Estimates for ideal, clean interfaces

the Ta2N(10-10)/Ru2Si(010) interface was studied in ML-estimated r²SCAN+rVV10, where its interface separation energy equals 4.38 J/m^2.

Within ML-estimated r²SCAN+rVV10, the YPd3(111)/SnSb2Te4(0001) interface (remark: this method failed a lab check: work of separation) is found to have an interface separation energy of 1.4 J/m^2.